These calculated values have been blurred a little, so none is exact

According to approximate HSE06, Pt on the Si sublattice directly beside Sb at a site normally held by Si in diamond cubic Si (Fd-3m) has a E(0/-1) − E_VBM of 1.11 eV.

According to approximate HSE06, a Ga vacancy paired with a vacancy on the P site in zinc-blende GaP (F-43m) has a transition level above valence band (+1/0) of 0.16 eV.